# Approximate values from a learned model for known or invented materials

Calculations on the single-layer SnS/NiSi2 (111) interface with ML-r2SCAN+rVV10 with HSE06 band edges (remark: this method failed a lab check) yield a Schottky barrier to the conduction band of 1.02 eV.